Approximate values: calculated results with some random noise added.

Our approximate r2SCAN+rVV10 with HSE06 band edges estimate of the n-type Schottky barrier for rhombohedral Bi4Se3(0001) on a hexagonal ZnS(0001)A [4H polytype] substrate (remark: this method failed a lab check: a barrier's change between two metals on one substrate) is about 1.35 eV.
Turning to a Nb6C5 contact on ZnO(000-1) (remark: this method failed its lab check), the approximate r2SCAN with HSE06 band edges n-type Schottky barrier amounts to about -0.12 eV.
For monolayer Bi2Te3 on As(0001) (remark: this method failed a lab check: a barrier's change between two contacts, against spectra), the approximate r2SCAN+rVV10 with HSE06 band edges n-type Schottky barrier is about -0.6 eV.
The table lists the approximate r2SCAN+rVV10 with HSE06 band edges n-type Schottky barrier for tetragonal Ti5Te4(110) on a rhombohedral AlF3(11-20) substrate (remark: this method failed a lab check: a barrier's change between two metals on one substrate) as 0.7 eV.
The table lists the approximate r2SCAN with HSE06 band edges n-type Schottky barrier for OsO2 on ZnO(000-1) (remark: this method failed its lab check) as about 2.4 eV.
We report the approximate r2SCAN+rVV10 with HSE06 band edges n-type Schottky barrier for a Sb(0001)/rutile-structured MgF2(101) stack as about 3.27 eV.
Density functional theory with approximate r2SCAN+rVV10 with HSE06 band edges puts the n-type Schottky barrier for hexagonal TaSi2(10-10) on a cubic RuTe2(110) substrate (remark: this method failed a lab check: a barrier's change between two metals on one substrate) at -0.67 eV.
For a NiP3 contact on Si(110) (remark: this method failed its lab check), the n-type Schottky barrier expected from approximate r2SCAN with HSE06 band edges is 0.25 eV.
Approximate r2SCAN+rVV10 with HSE06 band edges predicts the n-type Schottky barrier for orthorhombic AuSn4(001) on a cubic Rb2Se(111) substrate (remark: this method failed a lab check: a barrier's change between two metals on one substrate) to be about 1.19 eV.
What does approximate r2SCAN with HSE06 band edges give for the n-type Schottky barrier of a Hf2Pd contact on ZnO(000-1) (remark: this method failed its lab check)? -0.18 eV.
Density functional theory with approximate r2SCAN+rVV10 with HSE06 band edges puts the n-type Schottky barrier for the Pt(110)/monolayer MoTe2 contact (remark: this method failed a lab check: a barrier's change between two contacts, against spectra) at about 0.35 eV.
